Estimated by a model fitted to DFT

monoclinic hafnium oxide (space group P2_1/c), Ni–Sn complex (Ni_i–Sn_Hf) | ML-predicted HSE06 | binding energy (positive if they attract) (between neutral defects): 0.39 eV
corundum alumina, C_i diffusion, neutral charge state | estimated r²SCAN | migration barrier: 2.79 eV
3C-silicon carbide, H–vacancy pair moving on the Si sublattice, 1+ charge state | ML-estimated r²SCAN | migration barrier: 3.81 eV
diamond cubic silicon, O–Cr complex (O_i–Cr_i) | surrogate HSE06 | binding energy (positive if they attract) (Fermi level at the valence band's top): 0.53 eV
wurtzite aluminum nitride (space group P6_3mc), P–Mg complex (PN–MgAl) | ML-HSE06 (remark: shallow levels aren't counted) | transition level above valence band (+5/+4): 0.28 eV
HfZrO4 (HZO) (space group Pc), Li–La complex (Li_i–La_Hf), an ordered alloy | ML-estimated HSE06 (remark: shallow levels aren't counted) | transition level above valence band (0/-2): 5.24 eV
alpha-quartz silica, C–Be complex (CO–BeSi) | ML-HSE06 | binding energy (positive if they attract) (Fermi level at mid-gap): 2.66 eV
hexagonal boron nitride, Si–Cl complex (SiB–ClN) | ML-HSE06 | binding energy (positive if they attract) (Cl_N(0) + Si_B(-1) → Cl_N–Si_B(-1)): 1.64 eV
monoclinic ZrO2 (space group P21/c), Mg on Zr's site next to interstitial Ni | ML-HSE06 | binding energy (positive if they attract) (Mg_Zr(-1) + Ni_i(+2) → Mg_Zr–Ni_i(+1)): 2.02 eV